Q: What does ML-HSE06 + spin-orbit coupling give for the interface of AlP with GaP$_{0.3125}$As$_{0.6875}$ on a (001) GaAs$_{0.3125}$Sb$_{0.6875}$ substrate (remark: this method failed a lab check)?
A: The conduction band offset (GaAs$_{0.6875}$P$_{0.3125}$ relative to AlP) is 0.09 eV.

Q: What does ML-DFT (r2SCAN) give for a TaTiB$_{4}$(10$\bar{1}$0) slab (P6/mmm)?
A: The surface energy per unit area is 3.22 J m⁻².

Task: estimate the ML-DFT (r2SCAN) result for Sc$_{2}$TiCo$_{4}$In$_{4}$ (Pm).
Answer: B$_{0}$ 94 GPa

Q: What does ML-HSE06 + spin-orbit coupling give for the interface of In$_{0.6875}$Ga$_{0.3125}$As$_{0.3125}$P$_{0.6875}$ with Al$_{0.3125}$In$_{0.6875}$P on a (001) ZnSe substrate (remark: this method failed a lab check)?
A: The valence band offset (In$_{0.6875}$Ga$_{0.3125}$As$_{0.3125}$P$_{0.6875}$ relative to In$_{0.6875}$Al$_{0.3125}$P) is 0.39 eV.

Task: estimate the ML-DFT (r2SCAN) result for Pd$_{2}$PtCd (Cmmm).
Answer: ΔE$_{f}$ -0.29 eV/atom

Task: estimate the ML-r2SCAN+rVV10 with HSE06 band edges result for the cubic Y$_{2}$Ti$_{2}$O$_{7}$(110)/wurtzite-derived Mg$_{2}$PN$_{3}$(100) interface.
Answer: valence band offset (Y$_{2}$Ti$_{2}$O$_{7}$ relative to Mg$_{2}$PN$_{3}$) -2.32 eV

Task: estimate the ML-DFT (r2SCAN) result for LaNi$_{2}$Sb$_{2}$ (P4/nmm).
Answer: B$_{0}$ 104 GPa

Q: What does ML-r2SCAN+U give for La$_{2}$Ti$_{3}$O$_{9}$ (P$\bar{3}$c1)?
A: The rigidity modulus is 96 GPa.

Task: estimate the ML-hybrid DFT (HSE06) result for clinopyroxene NaTiSi$_{2}$O$_{6}$.
Answer: estimated VBM–CBM gap 2.89 eV

Task: estimate the ML-r2SCAN+rVV10 result for glassy scandium-gallium-tellurium-selenium (35 at.% Sc, 28 at.% Ga, 21 at.% Te and 16 at.% Se) (remark: a learned potential made the glass).
Answer: ΔE$_{f}$ -0.81 eV/atom

Task: estimate the ML-DFT (r2SCAN) result for glassy germanium-arsenic-tellurium-selenium (60 at.% Ge, 22 at.% As, 3 at.% Te and 15 at.% Se) (remark: a learned potential made the glass).
Answer: ε$_{s}$ 22.4

Q: What does ML-DFT (r2SCAN) give for the (001) surface of ScU3O10 (P-1)?
A: The ionization potential (IP) is 5.33 eV.